Sb(0001) deposited on C-terminated MoC(0001) by ML-r2SCAN+rVV10 (remark: this method failed a lab check) → separation work 1.80 J/m^2